Machine-learning estimates, not calculations

{"formula": "quartz (O2Si)", "sg": "P3221", "case": "interstitial F next to interstitial Cu (F_i–Cu_i)", "xc": "ML-estimated HSE06", "binding energy Eb (energy cost of separating the pair) for Cu_i^• + F_i′ -> (Cu_i–F_i)^× [eV]": 1.45}
{"formula": "monoclinic O2Zr", "case": "interstitial Ni next to Sc on the Zr site (Ni_i–Sc_Zr)", "xc": "ML-predicted HSE06", "binding energy Eb (energy cost of separating the pair) for Sc_Zr′ + Ni_i^•• -> (Sc_Zr–Ni_i)^• [eV]": 0.75}